Estimated by a model fitted to DFT

crystal  symmetry  case  theory  remark  result
alpha-quartz SiO2  P3221  Zn on Si's site next to a vacancy of Si  ML-HSE06  shallow levels aren't counted  transition level above valence band (0/-1) 2.27 eV
monoclinic Ga2O3  -  substitutional tin impurity at the gallium site complexed with a substitutional nitrogen impurity at the oxygen site  surrogate HSE06  shallow levels aren't counted  transition level above valence band (+2/+1) 1.1 eV
A-La2O3  -  substitutional tin impurity at the lanthanum site complexed with a substitutional carbon impurity at the oxygen site  estimated HSE06  shallow levels aren't counted  transition level above valence band (-1/-3) 4.24 eV
wurtzite GaN  P63mc, no. 186  substitutional iodine impurity at the nitrogen site complexed with a substitutional hafnium impurity at the gallium site  ML-estimated HSE06  shallow levels aren't counted  transition level above valence band (+3/+1) 2.33 eV